{"formula": "SnH2PdIBrO8", "sg": "Pnma", "xc": "ML-r2SCAN+rVV10", "remark": "without LO-TO splitting", "highest optical phonon frequency at Γ [cm⁻¹]": 3481}